Machine-learning estimates for known or invented materials:

[ML-r2SCAN+rVV10 with HSE06 band edges] Y₂MoO₆ (100) on BaSnO₃ (100): valence offset (film less substrate) = 0.57 eV
[ML-r2SCAN] La2ZrPd4As3 (space group P-4m2): bulk modulus = 114 GPa
[ML-r2SCAN with HSE06 band edges] AlN (0001̄) contacted by La (remark: this method failed a lab check): electron barrier = 2.44 eV
[ML-r2SCAN+rVV10] tungsten-arsenic-selenium glass (28 at.% W, 10 at.% As and 62 at.% Se) (remark: a learned potential made the glass): density = 6.75 g/cm³